ML estimates for real and hypothetical materials.

With ML-hybrid DFT (HSE06), we obtain for Cs3Y(BO3)2 (space group P-3m1) a high-frequency dielectric constant ε∞ of 2.85.
Calculations on GeBPO5 (space group P1) with ML-hybrid DFT (HSE06) yield a high-frequency dielectric constant ε∞ of 2.93.
Calculations on GeTe3O8 (space group Ia-3) with ML-hybrid DFT (HSE06) yield a high-frequency dielectric constant ε∞ of 4.11.
Calculations on CuSb2F8 (space group C2/c) with ML-hybrid DFT (HSE06) yield a high-frequency dielectric constant ε∞ of 2.55.
With ML-r2SCAN and r2SCAN+rVV10, we obtain for Ca2Sn(NH2)6 (space group Pmma) a high-frequency dielectric constant ε∞ of 3.05.
With ML-DFT (r2SCAN), we obtain for Ba2Sr2C2N4Cl3F (space group Cm) a high-frequency dielectric constant ε∞ of 2.98.
Calculations on Pb2TiO(SeO3)2IF (space group P2_1) with ML-hybrid DFT (HSE06) yield a high-frequency dielectric constant ε∞ of 4.43.
With ML-hybrid DFT (HSE06), we obtain for TaNbNiO6 (space group P4_2/mnm) a high-frequency dielectric constant ε∞ of 5.09.
With ML-r2SCAN and HSE06, we obtain for Ra6Bi2O11 (space group C2/c) a high-frequency dielectric constant ε∞ of 4.01.
Calculations on Ca2SmScSiO7 (space group Pnma) with ML-hybrid DFT (HSE06) yield a high-frequency dielectric constant ε∞ of 3.50.
Calculations on ordered Ba0.25Sr0.75SnO3 (space group Pm) with ML-hybrid DFT (HSE06) yield a high-frequency dielectric constant ε∞ of 3.89.
With ML-DFT (r2SCAN), we obtain for ScAl(InO3)2 (space group P4/mmm) an electronic contribution to the dielectric constant from r2SCAN of 4.29.
Calculations on MgAg2GeSe4 (space group I222) with ML-hybrid DFT (HSE06) yield a high-frequency dielectric constant ε∞ of 6.51.
Calculations on Cs2BaWO5 (space group C2/c) with ML-DFT (r2SCAN) yield an electronic contribution to the dielectric constant from r2SCAN of 3.34.
With ML-DFT (r2SCAN), we obtain for Cu15IrB16S32 (space group P-4) an electronic contribution to the dielectric constant from r2SCAN of 8.6.
With ML-DFT (r2SCAN), we obtain for BiCdO2Br (space group I4mm) a high-frequency dielectric constant ε∞ of 5.21.
Calculations on Li3ZnNi2B3O9 (space group P-1) with ML-DFT (r2SCAN) yield a high-frequency dielectric constant ε∞ of 3.27.
With ML-DFT (r2SCAN), we obtain for C18H18O2 (space group Ccc2) an electronic contribution to the dielectric constant from r2SCAN of 2.90.
Calculations on LiYb2F7 (space group P4/mmm) with ML-hybrid DFT (HSE06) yield a high-frequency dielectric constant ε∞ of 2.20.
Calculations on Zn6Cd4Cu10O15 (space group P6/mmm) with ML-hybrid DFT (HSE06) yield a high-frequency dielectric constant ε∞ of 4.77.
Calculations on Na6Ca4Sn2Sb3Au3 (space group P2_1) with ML-DFT (r2SCAN) yield a high-frequency dielectric constant ε∞ of 13.3.
Calculations on ordered NaInTe1.5S0.5 (space group Cmmm) with ML-DFT (r2SCAN) yield an electronic contribution to the dielectric constant from r2SCAN of 6.88.
With ML-DFT (r2SCAN), we obtain for RaSr4Cl10 (space group R-3m) an electronic contribution to the dielectric constant from r2SCAN of 2.73.
Calculations on CsY(SeO4)2 (space group P-3) with ML-DFT (r2SCAN) yield a high-frequency dielectric constant ε∞ of 2.54.